Estimates, from a fitted model

Columns: ML-estimated zero-frequency dielectric constant; ML-estimated band gap [eV]; ML-estimated incompressibility [GPa]; ML-estimated mean atomic volume [Å³]; ML-estimated thermal conductivity k [W/(cm K)]
ZnBr = 7.5 3.5 19 27.4 0.032
LaCl2.99O0.01 = 9.8 6.9 37 26.8 0.013
CN2F7 = 2.99 8.0 7.4 13.81 0.017
Al4Si0.3C2.7 = 16.4 2.3 170 11.75 0.11
Sr4Ti2ZnSb4O19 = 21.5 3.6 120 12.86 0.014
Ga0.94In0.06N = 10.1 3.0 190 11.73 0.43
Rb4Sr3Hg2F14 = 8.0 5.3 45 19.11 0.011
KTa0.32Nb0.68O3 = 379 3.2 140 13.05 0.049